Properties predicted by machine learning for known or invented materials (not first-principles results)

[ML-r²SCAN+rVV10] C8H12CuN4O6Ca2 [P21/c, monoclinic]: electron effective mass = 27 m_e
[ML-r²SCAN+rVV10] K2PbSe4Th [P2/m, monoclinic]: electron effective mass = 0.9 m_e
[ML-r²SCAN+rVV10] C10F16O3 [P21, monoclinic]: electron effective mass = 6 m_e
[ML-DFT-r2SCAN] Cl2KO4Sb3 [Amm2, orthorhombic]: electron effective mass = 0.6 m_e
[ML-r²SCAN+rVV10] Ag2Cl2Ge10H14N4Se2 [P21/c, monoclinic]: electron effective mass = 0.8 m_e
[ML-r²SCAN+rVV10] Cu2Al2O3S [C2]: electron effective mass = 0.4 m_e
[ML-r²SCAN+U] BaFeLaMnO6 [R3, rhombohedral]: electron effective mass = 1.0 m_e
[ML-r²SCAN+rVV10] Al7B2MoNbO19 [P21, monoclinic]: electron effective mass = 11 m_e
[ML-r²SCAN+rVV10] Be3Te2I2 [C2/c]: electron effective mass = 0.6 m_e
[ML-r²SCAN+rVV10] Si3Sn9Se8S16 [Fdd2]: electron effective mass = 0.5 m_e
[ML-r²SCAN+rVV10] Se5SnSr4 [I4, tetragonal]: electron effective mass = 0.4 m_e
[ML-DFT-r2SCAN] Ba2F8HgSr [Pmmm, orthorhombic]: electron effective mass = 0.8 m_e
[ML-DFT-r2SCAN] IO3Sc [R3, rhombohedral]: electron effective mass = 1.2 m_e
[ML-r²SCAN+U] GdNdO12Sr4U2 [P1, triclinic]: electron effective mass = 5 m_e
[ML-DFT-r2SCAN] LuPO4·2H2O [P21/c, monoclinic]: electron effective mass = 0.5 m_e
[ML-DFT-r2SCAN] Cl2N4Sr5Ti [Pna21, orthorhombic]: electron effective mass = 0.6 m_e
[ML-r²SCAN+rVV10] ClLiMg4S4 [I4/mmm, tetragonal]: electron effective mass = 0.4 m_e
[ML-r²SCAN+rVV10] C9H13N3O3 [P-1]: electron effective mass = 7 m_e
[ML-r²SCAN+U] KMn3CrO8 [R3m]: electron effective mass = 3 m_e
[ML-r²SCAN+rVV10] C30H30O4 [P-1]: electron effective mass = 6 m_e
[ML-DFT-r2SCAN] Al5O8Rb [C2/m, monoclinic]: electron effective mass = 0.4 m_e
[ML-DFT-r2SCAN] As4K8Na3O16Rb [Pnma, orthorhombic]: electron effective mass = 0.5 m_e
[ML-DFT-r2SCAN] Bi2O6PdV [P21/c, monoclinic]: electron effective mass = 1.2 m_e
[ML-r²SCAN+rVV10] As2BeGeSi2 [Cmc21, orthorhombic]: electron effective mass = 0.4 m_e
[ML-r²SCAN+U] CaMg12Ni2O24 [R-3m, rhombohedral]: electron effective mass = 4 m_e
[ML-DFT-r2SCAN] GeMg2P4Si [P1, triclinic]: electron effective mass = 0.5 m_e
[ML-r²SCAN+rVV10] Li2S4TaTl [I-42m, tetragonal]: electron effective mass = 1.1 m_e
[ML-r²SCAN+U] MnH10As4O16 [P-1]: electron effective mass = 0.5 m_e
[ML-r²SCAN+rVV10] CrIn2K2S6 [C2/m, monoclinic]: electron effective mass = 3 m_e
[ML-r²SCAN+U] Ba3Fe2O8Ti [P212121, orthorhombic]: electron effective mass = 20 m_e
[ML-DFT-r2SCAN] AmF8Pb3 [I4/mmm, tetragonal]: electron effective mass = 5 m_e
[ML-r²SCAN+rVV10] Ba2O4Te [C2/c, monoclinic]: electron effective mass = 1.1 m_e